# Values estimated by a neural network for materials that may not exist (not calculations)

[ML-DFT-r2SCAN] tetragonal Sr₄OCl₆ (P4₂/nmc), at 300 K: lattice thermal conductivity (c) = 1.2 W/(m K)
[ML-r2SCAN+rVV10] orthorhombic Ra₃TeS₂ (Immm), at 300 K: lattice thermal conductivity (c) = 2.7 W/(m K)
[ML-DFT-r2SCAN] triclinic Mg₄Se₃SO₁₆ (P1̄), at 300 K: lattice thermal conductivity (c) = 2.6 W/(m K)
[ML-DFT-r2SCAN] orthorhombic NaGdGeO₄ (Pnma), at 300 K: lattice thermal conductivity (c) = 4 W/(m K)
[ML-r2SCAN+U] monoclinic K₂Ni₂TeO₆ (C2/m), at 300 K: lattice thermal conductivity (c) = 4 W/(m K)
[ML-DFT-r2SCAN] triclinic TlCu₂Ag₃SeO₇ (P1), at 300 K: lattice thermal conductivity (c) = 0.7 W/(m K)
[ML-DFT-r2SCAN] orthorhombic Sr(N₃)₂ (Fddd), at 300 K: lattice thermal conductivity (c) = 1.3 W/(m K)
[ML-DFT-r2SCAN] rhombohedral LiSi₃Ge₄B₆ (R3̄), at 300 K: lattice thermal conductivity (c) = 7 W/(m K)
[ML-DFT-r2SCAN] monoclinic Li₃PuNpNbN₆ (C2), at 300 K: lattice thermal conductivity (c) = 5 W/(m K)
[ML-r2SCAN+rVV10] Zn8Te7Se (Pm), at 300 K: lattice thermal conductivity (c) = 10 W/(m K)
[ML-DFT-r2SCAN] rhombohedral ordered CaSe₀.₂₅Te₀.₇₅ (R3m), at 300 K: lattice thermal conductivity (c) = 1.9 W/(m K)
[ML-DFT-r2SCAN] tetragonal Lu₂OF₄ (P4₂/m), at 300 K: lattice thermal conductivity (c) = 5 W/(m K)
[ML-DFT-r2SCAN] trigonal K₅La(PO₄)₂F₂ (P3̄), at 300 K: lattice thermal conductivity (c) = 0.8 W/(m K)
[ML-r2SCAN+rVV10] rhombohedral BaCu₂SnTeS₃ (R3), at 300 K: lattice thermal conductivity (c) = 0.8 W/(m K)
[ML-r2SCAN+U] monoclinic CoLuSeO₆ (C2/c), at 300 K: lattice thermal conductivity (c) = 7 W/(m K)
[ML-DFT-r2SCAN] orthorhombic La(SeO₃)Cl (Pnma), at 300 K: lattice thermal conductivity (c) = 1.3 W/(m K)